ML-r²SCAN predicts that Gd5Zn4SnRu2 (space group P6/mmm) has a highest plasma frequency of 2.97 eV.
ML-r²SCAN predicts that Sr₁₄Al₇Pd₃Pt₂₆ (space group Pmn2₁) has a highest plasma frequency of 3.29 eV.
ML-r²SCAN predicts that Mo₃MnAl₂ (space group P4mm) has a highest plasma frequency of 3.49 eV.
ML-r2SCAN+rVV10 gives Y₂PS (space group P4/mmm) a highest plasma frequency of 5.29 eV.
ML-r²SCAN gives Ti₄Al₃Si (space group Pmm2) a highest plasma frequency of 4.27 eV.
ML-r²SCAN gives Zr₂TaMo₃ (space group R-3m) a highest plasma frequency of 4.69 eV.
ML-r²SCAN predicts that Sc₄PdHf₃ (space group Pmmm) has a highest plasma frequency of 3.83 eV.
ML-r²SCAN predicts that LaCo₂As₂ (space group I4/mmm) has a highest plasma frequency of 4.36 eV.
ML-r²SCAN predicts that Hf₅Ru₄Pt (space group P4/mmm) has a highest plasma frequency of 4.52 eV.
ML-r²SCAN gives Pd₂ZnCr (space group R-3m) a highest plasma frequency of 4.17 eV.
ML-r²SCAN gives La₂SnSi₂ (space group C2/m) a highest plasma frequency of 2.50 eV.
ML-r²SCAN predicts that Mg₂Ag₅Cu₅ (space group C2/m) has a highest plasma frequency of 7.83 eV.
ML-r²SCAN gives La₃PtGa₂Sn₃ (space group P-62m) a highest plasma frequency of 3.12 eV.
ML-r²SCAN predicts that Ta₂IrCu (space group P4/mmm) has a highest plasma frequency of 6.29 eV.
ML-r²SCAN gives AgReO₃ (space group Pmmm) a highest plasma frequency of 5.25 eV.
ML-r²SCAN predicts that Hf6MoPt (space group I4/mmm) has a highest plasma frequency of 3.88 eV.